{"compound": "Na2TiCrCuNi6O12", "space_group": "Cc", "method": "ML-r²SCAN+U", "minimum lattice thermal conductivity [W/m-K]": 1.71}
{"compound": "Tl2Zr3C2", "space_group": "#194", "method": "ML-r2SCAN meta-GGA", "remark": "probably metallic, and in good metals electrons carry most of the heat", "minimum lattice thermal conductivity [W/m-K]": 0.812}